Y₂Ir₂In [Immm]
functional: ML-r2SCAN
interband ε2 at 0.5 eV: 53

Sr₃Rh₄B₄ [I4̄3m]
functional: ML-r2SCAN
interband ε2 at 0.5 eV: 46

La₄AgRh [P4/mmm]
functional: ML-r2SCAN
interband ε2 at 0.5 eV: 67

Cd₁₁Zn₄TaTe₁₆ [Cm]
functional: ML-r2SCAN+rVV10
interband ε2 at 0.5 eV: 1.09

CaCr₂NiOs₃O₁₄ [P3̄1m]
functional: ML-r2SCAN+U
interband ε2 at 0.5 eV: 11.2

Mg₃Ti₇In₄Cu₂ [R3m]
functional: ML-r2SCAN
interband ε2 at 0.5 eV: 41.9

ScPt₆Ga [Pm3̄]
functional: ML-r2SCAN
interband ε2 at 0.5 eV: 33.2

Nb₃Mn₈Al [R3]
functional: ML-r2SCAN
interband ε2 at 0.5 eV: 85

MgZr₆In₈ [R3̄]
functional: ML-r2SCAN
interband ε2 at 0.5 eV: 58

MnSn2Bi6 [P-31m]
functional: ML-r2SCAN+rVV10
interband ε2 at 0.5 eV: 122

Ti2Ir2Au3 [C2/m]
functional: ML-r2SCAN
interband ε2 at 0.5 eV: 44.2

Ca₃Al₃Ga₁₂Ni₆Bi₅ [Pmmm]
functional: ML-r2SCAN
interband ε2 at 0.5 eV: 58

Sc₄SnSiC₂ [P6̄m2]
functional: ML-r2SCAN
interband ε2 at 0.5 eV: 6.5

Ca2MgIn [Cmm2]
functional: ML-r2SCAN
interband ε2 at 0.5 eV: 62

Ba2CaPt2 [P4/mbm]
functional: ML-r2SCAN
interband ε2 at 0.5 eV: 37.1

PtZn₂Ga [P6₃/mmc]
functional: ML-r2SCAN
interband ε2 at 0.5 eV: 19.5

La₁₀Zn₁₀Ni₂Pt₃ [C2/m]
functional: ML-r2SCAN
interband ε2 at 0.5 eV: 101

CaFe2Ge2B [P4/mmm]
functional: ML-r2SCAN
interband ε2 at 0.5 eV: 36.0

K₃La₆Ta₄As₁₂ [Pm]
functional: ML-r2SCAN+rVV10
interband ε2 at 0.5 eV: 8.8

SrPdGa₁₁ [C2/m]
functional: ML-r2SCAN
interband ε2 at 0.5 eV: 164

SbCo₂Cu [Cmmm]
functional: ML-r2SCAN
interband ε2 at 0.5 eV: 40.6

RhMg₄ [P4/mmm]
functional: ML-r2SCAN
interband ε2 at 0.5 eV: 49

LaCaPt₂P₂ [P6₃/mmc]
functional: ML-r2SCAN
interband ε2 at 0.5 eV: 20.7

TaV₂Rh [Ama2]
functional: ML-r2SCAN
interband ε2 at 0.5 eV: 93

AlIn₃Ni₉Au [Pmm2]
functional: ML-r2SCAN
interband ε2 at 0.5 eV: 91

Ca₅LaY₆ [Immm]
functional: ML-r2SCAN
interband ε2 at 0.5 eV: 63

Sc2GaAl [P4/mmm]
functional: ML-r2SCAN
interband ε2 at 0.5 eV: 8.9

BaMgRu₂Ge₂ [P4mm]
functional: ML-r2SCAN
interband ε2 at 0.5 eV: 17.7

Hf₂PdAs [Cmcm]
functional: ML-r2SCAN
interband ε2 at 0.5 eV: 44.8

Ca₁₂Mg₂Co₃Sn₃P₄ [P6̄]
functional: ML-r2SCAN
interband ε2 at 0.5 eV: 10.6

Mg₅Ag₄Au [P4/mmm]
functional: ML-r2SCAN
interband ε2 at 0.5 eV: 41.0

YSc₂Te₄ [C2/m]
functional: ML-r2SCAN+rVV10
interband ε2 at 0.5 eV: 6.9